Ga8Sn3Te17 (P4); ML-r2SCAN+rVV10; predicted Eg 0.90 eV
ScGaCu₂As₄Ir₄ (P4̄2₁m); ML-r2SCAN meta-GGA; predicted Eg 0.00 eV
Na9Ac3Y6Se2S20 (P1); ML-r2SCAN+rVV10; predicted Eg 1.35 eV
Ba₂VO₃P (C2/c); ML-r2SCAN meta-GGA; predicted Eg 1.43 eV